Approximate values from a learned model for possibly hypothetical materials (not first-principles results):

HfZr3 (space group Pmmn, orthorhombic); ML-r2SCAN meta-GGA; plasma frequency 3.91 eV